# Learned estimates of DFT results for known or invented materials

formula; space group; system; theory; percentage of the inverse lifetime of heat-carrying phonons due to four-phonon collisions
cubic Ba7LiSb2N3; P-43m, No. 215; at 300 K; ML-r2SCAN+rVV10; 13.6
monoclinic CsAuS3; C2/c, No. 15; at 300 K; ML-r2SCAN+rVV10; 17.9
Ge2BAs; I-42d; at 300 K; ML-r²SCAN; 5.09
triclinic Hg3SrCa2Te6; P-1, No. 2; at 300 K; ML-r2SCAN+rVV10; 19.0
orthorhombic Y2SrRuO7; Imma, No. 74; at 300 K; ML-r2SCAN+U; 15.4
W2SiO6; Cm; at 300 K; ML-r²SCAN; 2.34
CuS3I; Pmna; at 300 K; ML-r2SCAN+rVV10; 15.3
orthorhombic Sr2GaAsSe5; Cmc21, No. 36; at 300 K; ML-r2SCAN+rVV10; 11.0
triclinic ZnAl2Se4; P-1, No. 2; at 300 K; ML-r2SCAN+rVV10; 7.8
triclinic Sc3VBi12O25; P-1, No. 2; at 300 K; ML-r²SCAN; 16.5
monoclinic YBiO4; C2/c, No. 15; at 300 K; ML-r²SCAN; 6.1
orthorhombic U2Ga4Cu2As3O3; Pmm2, No. 25; at 300 K; ML-r²SCAN; 12.8
orthorhombic Mg2VO4; Imma, No. 74; at 300 K; ML-r2SCAN+U; 3.41
rhombohedral Sb2ScCrO6; R3, No. 146; at 300 K; ML-r2SCAN+U; 7.6
monoclinic AcHBrCl; Cm, No. 8; at 300 K; ML-r2SCAN+rVV10; 9.2
Ga2SiTe5; Imm2; at 300 K; ML-r2SCAN+rVV10; 12.2
monoclinic MgSb2S4; C2/m, No. 12; at 300 K; ML-r2SCAN+rVV10; 7.4
Ho3CuGeO7; P-1; at 300 K; ML-r²SCAN; 11.6
orthorhombic MgN2; Pna21, No. 33; at 300 K; ML-r²SCAN; 9.1
orthorhombic BaCu2TiS4; I222, No. 23; at 300 K; ML-r²SCAN; 19.9
monoclinic Sr4LaCoPtRhO12; P21/c, No. 14; at 300 K; ML-r²SCAN; 12.5
CH2O2F2·HF; P21; at 300 K; ML-r²SCAN; 31.6
monoclinic Al4GaSbO9; Pm, No. 6; at 300 K; ML-r2SCAN+rVV10; 4.94